According to ML-HSE06 + SOC, a Cd$_{0.125}$Mg$_{0.875}$Te/Hg$_{0.3125}$Zn$_{0.5625}$Cd$_{0.125}$Te heterostructure on CdTe(001) (remark: this method failed a lab check) has a valence band offset ΔE$_v$ (positive if lower in Hg$_{0.3125}$Zn$_{0.5625}$Cd$_{0.125}$Te) of -0.86 eV.

According to ML-HSE06 + SOC, an In$_{0.4375}$Ga$_{0.5625}$Sb/In$_{0.5}$Ga$_{0.5}$As heterostructure on InP(001) (remark: this method failed a lab check) has a valence band offset ΔE$_v$ (positive if lower in In$_{0.5}$Ga$_{0.5}$As) of 1.00 eV.

At the ML-HSE06 + SOC level, an Al$_{0.1875}$Ga$_{0.8125}$P/In$_{0.25}$Al$_{0.75}$P heterostructure on GaAs(001) (remark: this method failed a lab check) shows a valence band offset ΔE$_v$ (positive if lower in In$_{0.25}$Al$_{0.75}$P) of 0.43 eV.

According to ML-HSE06 + SOC, a Zn$_{0.75}$Mg$_{0.25}$Se/In$_{0.125}$Al$_{0.875}$As heterostructure on In$_{0.875}$Al$_{0.125}$As(001) (remark: this method failed a lab check) has a valence band offset ΔE$_v$ (positive if lower in In$_{0.125}$Al$_{0.875}$As) of -0.67 eV.

At the ML-HSE06 + SOC level, a Zn$_{0.4375}$Cd$_{0.5625}$Se/InP$_{0.4375}$Sb$_{0.5625}$ heterostructure on InP(001) (remark: this method failed a lab check) shows a valence band offset ΔE$_v$ (positive if lower in InP$_{0.4375}$Sb$_{0.5625}$) of -1.43 eV.

At the ML-HSE06 + SOC level, a GaAs$_{0.3125}$Sb$_{0.6875}$/Zn$_{0.0625}$Cd$_{0.25}$Mg$_{0.6875}$Se heterostructure on In$_{0.25}$Al$_{0.75}$As(001) (remark: this method failed a lab check) shows a valence band offset ΔE$_v$ (positive if lower in Zn$_{0.0625}$Cd$_{0.25}$Mg$_{0.6875}$Se) of 2.09 eV.

At the ML-HSE06 + SOC level, CdSe/In0.6875Al0.0625Ga0.25As0.75Sb0.25 on CdTe(110) (remark: this method failed a lab check) shows a valence band offset ΔE$_v$ (positive if lower in In$_{0.6875}$Al$_{0.0625}$Ga$_{0.25}$As$_{0.75}$Sb$_{0.25}$) of -0.97 eV.

According to ML-HSE06 + SOC, an In$_{0.125}$Ga$_{0.875}$P/In$_{0.25}$Al$_{0.75}$As heterostructure on GaAs(001) (remark: this method failed a lab check) has a valence band offset ΔE$_v$ (positive if lower in In$_{0.25}$Al$_{0.75}$As) of -0.02 eV.

At the ML-HSE06 + SOC level, an Al$_{0.125}$Ga$_{0.875}$As/In$_{0.0625}$Ga$_{0.9375}$As$_{0.9375}$P$_{0.0625}$ heterostructure on GaAs(110) (remark: this method failed a lab check) shows a valence band offset ΔE$_v$ (positive if lower in In$_{0.0625}$Ga$_{0.9375}$As$_{0.9375}$P$_{0.0625}$) of -0.07 eV.

At the ML-HSE06 + SOC level, CdTe/Hg0.3125Zn0.5625Cd0.125Te on MgTe(110) (remark: this method failed a lab check) shows a valence band offset ΔE$_v$ (positive if lower in Hg$_{0.3125}$Zn$_{0.5625}$Cd$_{0.125}$Te) of -0.18 eV.

At the ML-HSE06 + SOC level, an In$_{0.1875}$Ga$_{0.8125}$As/AlP$_{0.6875}$Sb$_{0.3125}$ heterostructure on GaAs(001) (remark: this method failed a lab check) shows a valence band offset ΔE$_v$ (positive if lower in AlP$_{0.6875}$Sb$_{0.3125}$) of 0.25 eV.

At the ML-HSE06 + SOC level, an In$_{0.625}$Al$_{0.1875}$Ga$_{0.1875}$As/InP heterostructure on In$_{0.625}$Al$_{0.375}$As(001) (remark: this method failed a lab check) shows a valence band offset ΔE$_v$ (positive if lower in InP) of 0.32 eV.